We used a machine-learned model to estimate what the named method would give for every value below; these are not calculations or measurements. Some random noise has been added.

For a single Be atom replacing Si located at the Si3Ge(001)/amorphous Ga2O3 boundary (remark: an idealized interface; a learned potential made the glass), ML-estimated r2SCAN gives the interface segregation energy (referenced to the dopant inside the semiconductor, negative if the best interface site attracts it) as -0.46 eV.
Estimated interface segregation energy (referenced to the dopant inside the semiconductor, negative if the best interface site attracts it) for a single P atom replacing Si at the interface that SiGe(110) forms with K (bcc) (remark: an idealized interface) (ML-estimated r2SCAN): -2.1 eV.
The ML-estimated r2SCAN energy of segregation (dopant at the optimal interface site minus dopant in the semiconductor) for Se on a host lattice site at the boundary between Si(001) and a film of Ta2Ni (remark: an idealized interface) is about -1.5 eV.
The ML-estimated r2SCAN number for the segregation energy (final minus initial energy as the dopant leaves the semiconductor interior for the best interface site) of Zn substituting for Si where amorphous Ba0.8La0.2O1.1 meets Si(001) (remark: an idealized interface; a learned potential made the glass) is -0.75 eV.
